ML-r2SCAN, quasi-harmonic to first order gives Ir9Ge4Ga2 [I-42m] an αV/3 at 300 K (r2SCAN) of 7.5 ppm/°C.

ML-r2SCAN gives Li3OCl [P63/mmc] an orientation-averaged linear expansion coefficient α(300 K) of 27.9 ppm/°C.

ML-r2SCAN gives B3AlN4 [P2/c] an orientation-averaged linear expansion coefficient α(300 K) of 3.0 ppm/°C.

ML-r2SCAN, quasi-harmonic to first order gives Th3Ni3Bi4 [R3m] an αV/3 at 300 K (r2SCAN) of 11.0 ppm/°C.

ML-r2SCAN, quasi-harmonic to first order predicts that CuGeInTe4 [I-4] has an αV/3 at 300 K (r2SCAN) of 11.0 ppm/°C.

ML-r2SCAN, quasi-harmonic to first order predicts that CeFN [R-3m] has an αV/3 at 300 K (r2SCAN) of 11.3 ppm/°C.

ML-r2SCAN predicts that Ca4AsP2 [I-42d] has an orientation-averaged linear expansion coefficient α(300 K) of 15.3 ppm/°C.

ML-r2SCAN gives LiGe3N4 [Pca21] an orientation-averaged linear expansion coefficient α(300 K) of 5.6 ppm/°C.

ML-r2SCAN, quasi-harmonic to first order gives F7GaO2SiTi [I-4] an αV/3 at 300 K (r2SCAN) of 19.1 ppm/°C.

ML-r2SCAN gives CuRh3Zr2 [P-3m1] an orientation-averaged linear expansion coefficient α(300 K) of 9.8 ppm/°C.

ML-r2SCAN predicts that Ti4HfSi7 [I212121] has an orientation-averaged linear expansion coefficient α(300 K) of 8.9 ppm/°C.

ML-r2SCAN predicts that As2LaNi4 [P42/mnm] has an orientation-averaged linear expansion coefficient α(300 K) of 13.4 ppm/°C.